Learned estimates of DFT results for real and hypothetical materials (not first-principles results)

| formula | functional | n-type SBH [eV] |
|---|---|---|
| CuZn(110) coating on rock salt-structured KCl(001) | ML-r2SCAN+rVV10 with HSE06 band edges | 3.38 |
| Pb(111) coating on ilmenite-structured MgTiO3(10−14) | ML-r2SCAN+rVV10 with HSE06 band edges | 0.94 |
| Ni(111) coating on wurtzite-structured AlN(11−20) | ML-r2SCAN+rVV10 with HSE06 band edges | 3.10 |
| Fe(110) coating on orthorhombic perovskite-structured LaScO3(001) | ML-r2SCAN+rVV10 with HSE06 band edges | 1.89 |
| Pd(001) on Al-ended LiAlO2(101) (γ-LiAlO2 structure) | ML-r2SCAN+rVV10 with HSE06 band edges | 3.73 |
| Cu(001) coating on fluorite-structured CdF2(111) | ML-r2SCAN+rVV10 with HSE06 band edges | 0.42 |
| Pb(001) coating on orthorhombic perovskite-structured YAlO3(100) | ML-r2SCAN+rVV10 with HSE06 band edges | 3.21 |
| Re(0001) on Sb2O3(100) (valentinite structure) | ML-r2SCAN+rVV10 with HSE06 band edges | 1.18 |
| Sn(100) coating on ilmenite-structured ZnTiO3(0001) | ML-r2SCAN+rVV10 with HSE06 band edges | 1.79 |
| Mo(110) coating on wurtzite-structured GaN(10−10) | ML-r2SCAN+rVV10 with HSE06 band edges | 1.13 |
| TiAl(101) coating on berlinite-structured GaPO4(01−12) | ML-r2SCAN+rVV10 with HSE06 band edges | 2.12 |
| Ni(111) coating on paratellurite-structured TeO2(101) | ML-r2SCAN+rVV10 with HSE06 band edges | 1.76 |
| Na(110) on SnO2(101) (rutile structure) | ML-r2SCAN+rVV10 with HSE06 band edges | -0.51 |
| TiN(001) on SnO2(100) (rutile structure) | ML-r2SCAN+rVV10 with HSE06 band edges | -0.66 |
| Os(0001) on YTaO4(−111) (M′-fergusonite structure) | ML-r2SCAN+rVV10 with HSE06 band edges | 2.14 |
| Rh(111) coating on ZrO2(100) (polar orthorhombic hafnia type) | ML-r2SCAN+rVV10 with HSE06 band edges | 1.97 |
| Hf(0001) coating on wolframite-structured MgWO4(−111) | ML-r2SCAN+rVV10 with HSE06 band edges | 0.64 |
| Ni(001) coating on bismite-structured Bi2O3(010) | ML-r2SCAN+rVV10 with HSE06 band edges | 1.26 |
| Ti(0001) coating on β-NaFeO2-structured MgSiN2(100) | ML-r2SCAN+rVV10 with HSE06 band edges | 2.42 |
| Ga(010) coating on scheelite-structured LiYF4(101) | ML-r2SCAN+rVV10 with HSE06 band edges | 4.11 |
| Sc(0001) coating on Sr-terminated orthorhombic perovskite-structured SrHfO3(101) | ML-r2SCAN+rVV10 with HSE06 band edges | 1.12 |
| Au(111) coating on X1 oxyorthosilicate-structured La2SiO5(100) | ML-r2SCAN+rVV10 with HSE06 band edges | 3.83 |
| Pd(001) coating on wurtzite-structured AlN(11−20) | ML-r2SCAN+rVV10 with HSE06 band edges | 3.46 |
| NiAl(110) coating on Hf-terminated orthorhombic perovskite-structured SrHfO3(101) | ML-r2SCAN+rVV10 with HSE06 band edges | 2.50 |
| Bi(0001) on ZrO2(210) (polar orthorhombic hafnia structure) | ML-r2SCAN+rVV10 with HSE06 band edges | 2.22 |
| CoAl(110) coating on In2O3(01−12) (corundum type) | ML-r2SCAN+rVV10 with HSE06 band edges | -0.44 |
| Fe(110) coating on ZrO2-terminated cubic perovskite-structured BaZrO3(001) | ML-r2SCAN+rVV10 with HSE06 band edges | 1.34 |
| Sb(0001) coating on cubic perovskite-structured KTaO3(110) | ML-r2SCAN+rVV10 with HSE06 band edges | -0.11 |
| Cr(110) coating on bismite-structured Bi2O3(−101) | ML-r2SCAN+rVV10 with HSE06 band edges | 1.06 |
| Sn(100) coating on Si3N4(0001) (α-silicon nitride type) | ML-r2SCAN+rVV10 with HSE06 band edges | 4.04 |
| Ta(110) coating on fluorite-structured CeO2(110) | ML-r2SCAN+rVV10 with HSE06 band edges | 0.51 |
| Ba(110) on YVO4(100) (zircon structure) | ML-r2SCAN+rVV10 with HSE06 band edges | 0.15 |